# Estimates from a network trained on simulations (not calculations)

We ran ML-r2SCAN+rVV10 on Co(0001)/Ni₂B(101) (remark: this method failed a lab check) and found that its work of separation is 4.38 J/m^2. We ran ML-r2SCAN on Pt₃NiTi(10-1) surface (C2/m) and found that its electron work function is 4.81 eV. When the Na(Zn) defect in ZnCdO₂ (Pna2₁) is calculated with ML-DD-RSH-CAM (remark: further charges may be stable), the acceptor ionization energy (0/−) is 1.05 eV. We ran ML-HSE06 on Rh₁₂H₁₉IO₇ (P2₁) and found that its estimated E_gap is 0.45 eV.